Machine-learning estimates, not calculations

[ML-HSE06] beta-Si3N4 (space group P63/m), Ta on Si's site next to a vacancy of N (remark: shallow levels aren't counted): transition level ε(3-/2-) measured from the VBM = 5.39 eV